# Output of a DFT surrogate for real and hypothetical materials (not simulated directly)

[an ML model of a dielectric-dependent hybrid + spin-orbit coupling] SrTiO3–La0.5Bi0.5ScO3 heterointerface, pseudomorphic on SrZr0.75Sn0.25O3(001) (remark: this method failed a lab check): conduction band offset E_c(La0.5Bi0.5ScO3) − E_c(SrTiO3) = 0.88 eV
[ML-r2SCAN+rVV10 with HSE06 band edges] ZrO2(100) [P4_2/nmc] on BaO2H2(001) [P2_1/c]: valence band offset E_v(ZrO2) − E_v(BaO2H2) = 0.66 eV